Surrogate-model predictions

According to ML-HSE06, In on Hf's site next to interstitial Ni in monoclinic HfO2 in P21/c has a binding energy ((In_Hf-Niᵢ)′′ formed from In_Hf′ + Niᵢ′, energy cost of separating the pair) of 0.29 eV.